Surrogate-model predictions

[surrogate r2SCAN+rVV10] rock-salt ThP (100)/cubic LaPd3 (110): work of separation = 2.65 J/m²
[surrogate r2SCAN+rVV10] α-Ti3SiC2 (0001)/monoclinic NbAs2 (001): work of separation = 3.99 J/m²
[surrogate r2SCAN+rVV10] trigonal V6C5 (0001)/hexagonal PbI2 (0001) (remark: this method failed a lab check: work of separation): work of separation = 0.63 J/m²
[surrogate r2SCAN+rVV10] Fm-3m ThN(100) on Cmcm Pd3S(001): work of separation = 3.22 J/m²